GaIrRhSc [Pmmm, No. 47] / ML-r²SCAN / electrical resistivity at 300 K 9 μΩ cm
GeMg<sub>18</sub>S<sub>13</sub>Se<sub>6</sub> [R-3, No. 148], P substitutional on S (PS) / an ML model of the study of a defect (r2SCAN+rVV10, against HSE06's band edges, with one trapped carrier's self-interaction removed) (remark: further charges may be stable) / ΔH<sub>f</sub> of the defect at E<sub>F</sub> = E<sub>VBM</sub> + E<sub>g</sub>/2 in its most favorable growth limit 0.9 eV
AgNa<sub>2</sub>Ni<sub>3</sub>O<sub>6</sub> [P-1, No. 2] / ML-r2SCAN+U / electron band mass 1.9 m_0
(111) K<sub>2</sub>O<sub>12</sub>Te<sub>3</sub>Th surface [Pnma, No. 62] / ML-r²SCAN / ionization potential (IP) 5.6 eV
Ta10Ge7 [P-31m], neutral Ta vacancy, Ta-rich / ML-r²SCAN / E<sub>f</sub> 0.7 eV
calcium metaphosphate [Cc, No. 9] / ML-r2SCANh / E<sub>form</sub> -2.7 eV/atom
spinel magnesium orthosilicate, at 300 K / ML-r²SCAN / lattice thermal conductivity κ<sub>pure</sub> of isotopically pure material 35 W/m-K
Fdd2 PtF<sub>4</sub>(010) on Fm-3m NaBr(100) / ML-r2SCAN+rVV10 with HSE06 band edges / valence band lineup (PtF<sub>4</sub> measured from NaBr) -1.6 eV
(100) H<sub>2</sub>NNaO<sub>3</sub>S surface [Pbcm, No. 57] / ML-r²SCAN / surface formation energy 0.2 J/m²
silver [Fm-3m, No. 225], dilute Ir solute / ML-r²SCAN / solution energy relative to the elemental solute 1.6 eV
Ga(010) on La2SiO5(−101) (X1 oxyorthosilicate structure) / ML-r2SCAN+rVV10 with HSE06 band edges / Schottky barrier to the conduction band 2.6 eV
Cu<sub>4</sub>Ni<sub>2</sub>P<sub>6</sub>Sr<sub>3</sub> [Immm, No. 71] / ML-r²SCAN / K<sub>0</sub> 86 GPa